compound & method & remark & density [g/cm³] \\
\hline
amorphous (TiO2)0.361(ZnO)0.361(SnO2)0.247(Al2O3)0.031 & ML-r²SCAN+rVV10 & a learned potential made the glass & 5.20 \\
amorphous Si0.66Al0.34O0.896N0.623 & ML-r²SCAN+rVV10 & a learned potential made the glass & 2.85 \\
amorphous (Ga2O3)0.218(In2O3)0.19(ZnO)0.338(WO3)0.254 & ML-r²SCAN+rVV10 & a learned potential made the glass & 6.15 \\
amorphous Pd47Ti28Pb25 oxide & ML-r²SCAN+rVV10 & a learned potential made the glass & 6.29 \\
amorphous Ta67Te26Nb7 oxide & ML-r²SCAN+rVV10 & a learned potential made the glass & 6.74 \\
amorphous (SiO2)0.75(SrO)0.25 & ML-r²SCAN+rVV10 & a learned potential made the glass & 2.91 \\
amorphous Zr75Al25 & ML-DFT (r2SCAN) & a learned potential made the glass & 5.81 \\
amorphous (TiO2)0.81(ZnO)0.19 & ML-r²SCAN+rVV10 & a learned potential made the glass & 4.18 \\
amorphous NbO0.682N1.212 & ML-r²SCAN+rVV10 & a learned potential made the glass & 5.08 \\
amorphous Al72Na15Si13 oxide & ML-r²SCAN+rVV10 & a learned potential made the glass & 2.83 \\
amorphous (ZnO)0.781(GeO2)0.177(Al2O3)0.042 & ML-r²SCAN+rVV10 & a learned potential made the glass & 5.09 \\
amorphous Si0.41Al0.25B0.18La0.16O0.817N0.592 & ML-r²SCAN+rVV10 & a learned potential made the glass & 3.51 \\
amorphous Co66Zr15Si19 & ML-DFT (r2SCAN) & a learned potential made the glass & 7.64 \\
amorphous Al0.76La0.19Hf0.05O1.37N0.103 & ML-r²SCAN+rVV10 & a learned potential made the glass & 4.32 \\
amorphous Ta70Hf18Si7Zr5 oxide & ML-r²SCAN+rVV10 & a learned potential made the glass & 7.38 \\
amorphous Ti41Y25Cu23B11 & ML-DFT (r2SCAN) & a learned potential made the glass & 5.17 \\